{"formula": "amorphous Ge₀.₂₈Sb₀.₁₅Se₀.₂₂S₀.₃₅", "xc": "ML-r2SCAN+D3", "remark": "a learned potential made the glass", "estimated gap without tail states [eV]": 1.70}
{"formula": "amorphous Ge₀.₁Sb₀.₁₄Se₀.₇₆", "xc": "ML-HSE", "remark": "a learned potential made the glass", "estimated gap without tail states [eV]": 1.90}
{"formula": "amorphous YSiOxNy (Y:Si = 51:49, O:N = 62:38)", "xc": "ML-HSE", "remark": "a learned potential made the glass", "estimated gap with tail states [eV]": 4.21}
{"formula": "amorphous Si₀.₄₉Al₀.₃₂Sc₀.₁₃Ti₀.₀₆O₁.₇₇₅", "xc": "ML-r²SCAN", "remark": "a learned potential made the glass", "estimated gap with tail states [eV]": 3.45}
{"formula": "amorphous Sb82Sc18 oxynitride with 36% N", "xc": "ML-HSE", "remark": "a learned potential made the glass", "estimated gap with tail states [eV]": 2.63}
{"formula": "amorphous Si₀.₀₉Te₀.₂₆Se₀.₆₅", "xc": "ML-HSE", "remark": "a learned potential made the glass", "estimated gap without tail states [eV]": 1.78}
{"formula": "amorphous Ge32Se68", "xc": "ML-HSE", "remark": "a learned potential made the glass", "estimated gap without tail states [eV]": 2.26}
{"formula": "amorphous YSiOxNy (Y:Si = 55:45, O:N = 64:36)", "xc": "ML-HSE", "remark": "a learned potential made the glass", "estimated gap with tail states [eV]": 4.18}
{"formula": "amorphous Ge₀.₉₆Sc₀.₀₄O₁.₉₈", "xc": "ML-HSE", "remark": "a learned potential made the glass", "estimated gap with tail states [eV]": 4.81}
{"formula": "amorphous Ga₀.₀₆As₀.₁₂Sb₀.₁₄Te₀.₂₃Se₀.₄₅", "xc": "ML-r2SCAN+D3", "remark": "a learned potential made the glass", "estimated gap without tail states [eV]": 1.23}
{"formula": "amorphous Ga₀.₂Ge₀.₁₆Se₀.₆₄", "xc": "ML-HSE", "remark": "a learned potential made the glass", "estimated gap without tail states [eV]": 2.24}
{"formula": "amorphous Si₀.₆₉Sr₀.₁₆Ta₀.₁₅O₁.₉₁₅", "xc": "ML-r²SCAN", "remark": "a learned potential made the glass", "estimated gap with tail states [eV]": 4.02}